Estimates, from a fitted model

# ML-estimated lattice thermal conductivity [W m⁻¹ K⁻¹]; ML-estimated Debye characteristic temperature [kelvin]
Ca0.4Eu0.6SbAg: 0.9 190
CoSi0.95Ge0.05: 7.8 610
KMg4P3: 3.0 390
IrPdSn6: 1.4 230
Fe5Ga2Sb6: 3.0 310
CdEu2Sb2 (P6_3/mmc, hexagonal): 0.55 190
Ca0.0096Sr0.9504Co4Sb11.94 (Im-3, cubic): 2.3 290
CaCu6Sb2: 1.3 250
ZrNiBi: 4.4 260
GePbSe3: 0.60 170
ZnAg2GeTe4 (I-42m, tetragonal): 0.9 180
PRu2Ti: 9 440
Na0.78Zn0.14Ga0.86Se2 (I-42d, tetragonal): 1.3 200
VRh3S6: 8 340
Na7P3PbO12: 1.1 410
Fe0.89Ni0.11B: 18 710